Estimates for ideal, clean interfaces

compound, theory, remark, W_sep [J m⁻²]
NiAl(110) on PtCoO2(11−20) (delafossite structure), ML-r2SCAN+rVV10, "this method has passed no lab check, and failed one on pairs that react", 2.85
Pmmn RuB2(001) on Pmmn TaNi3(010), ML-r2SCAN+rVV10, -, 5.56
film of P6_3/mmc ZrNi3(10-10) on Pm-3m LaPd3(111), ML-r2SCAN+rVV10, -, 3.26
film of Fm-3m TaC(100) on Pm-3m ScRh3(110), ML-r2SCAN+rVV10, -, 3.42
Fddd TiSi2(111) on F-43m BeS(110), ML-r2SCAN+rVV10, this method failed a lab check: work of separation, 0.51
film of Pnma IrSi(010) on R-3 Y6WO12(11-20), ML-r2SCAN+rVV10, this method failed a lab check: work of separation, 1.43
film of P4/mbm Nb3B2(110) on Fm-3m BaS(100), ML-r2SCAN+rVV10, this method failed a lab check: work of separation, 1.42
film of Pm-3m BaSnO3(100) on I4/mmm Ba4As2O(001), ML-r2SCAN+rVV10, -, 1.67
film of C2/m Al2O3(100) on I4_1/a BaMoO4(001), ML-r2SCAN+rVV10, -, 0.83
Pnma ZrPtGe(001) on Fm-3m YSe(100), ML-r2SCAN+rVV10, -, 2.04
film of P4/nmm AgLaOS(102) on P4/nmm LaOF(001), ML-r2SCAN+rVV10, -, 1.14
film of F-43m BeTe(110) on P6_3mc InN(11-20), ML-r2SCAN+rVV10, -, 0.97
film of Pnma MgB4(100) on P6_3mc CdSe(10-10), ML-r2SCAN+rVV10, -, 0.96
film of Pnma NiSi(001) on R-3c InF3(01-12), ML-r2SCAN+rVV10, this method failed a lab check: work of separation, 1.27
film of Pnnm Pd2B(110) on Pbcn W2C(101), ML-r2SCAN+rVV10, -, 3.97
F-43m GaAs(100) on F-43m AlP(100), ML-r2SCAN+rVV10, -, 2.49
film of P6_3/mmc C(0001) on Fm-3m Th(111), ML-r2SCAN+rVV10, -, 0.82
film of Pm-3m ThTe(110) on P-6m2 LiPd(10-10), ML-r2SCAN+rVV10, -, 2.55
film of Fm-3m La(111) on R-3m NaScO2(10-14), ML-r2SCAN+rVV10, this method failed a lab check: work of separation, 0.92
Cd(0001) on top of Ti2N(101) (anti-rutile type), ML-r2SCAN+rVV10, "this method has passed no lab check, and failed one on pairs that react", 2.1
Im-3m K(100) on Pm-3m NbIr3(100), ML-r2SCAN+rVV10, -, 1.62
film of I4_1md TaP(101) on Pmn2_1 WTe2(001), ML-r2SCAN+rVV10, -, 0.66
film of P3_121 IrGe4(10-11) on Pm-3m YB6(110), ML-r2SCAN+rVV10, -, 1.93
film of Fd-3m SrPd2(100) on Fm-3m Na2S(111), ML-r2SCAN+rVV10, this method failed a lab check: work of separation, 0.85
film of I4/mmm Mn2Au(110) on P6_3mc CdS(0001)B, ML-r2SCAN+rVV10, this method failed a lab check: work of separation, 1.54
Fd-3m LaRu2(110) on R-3c LaAlO3(01-12), ML-r2SCAN+rVV10, this method failed a lab check: work of separation, 2.01
Fm-3m ThGe(100) on I41/amd Mo2N(101), ML-r2SCAN+rVV10, -, 3.43
I41md NbAs(103) on P21/c HfO2(10-1), ML-r2SCAN+rVV10, this method failed a lab check: work of separation, 0.87
Cmcm Y3Ge4(001) on Fm-3m Co(111), ML-r2SCAN+rVV10, -, 2.84
R-3m Ba3V2O8(01-12) on F-43m InSb(110), ML-r2SCAN+rVV10, -, 0.35
film of P-3m1 SiTe2(10-10) on P6_3/mmc PdTe(0001), ML-r2SCAN+rVV10, -, 1.32
Fm-3m ZrB12(100) on Pnma NiSi(001), ML-r2SCAN+rVV10, -, 3.29